Estimates from a network trained on simulations for known or invented materials (not simulated directly):

ML-r2SCAN+rVV10 run on Y4MoS2 (space group Cmcm) finished: lowest plasmon frequency = 15.2 eV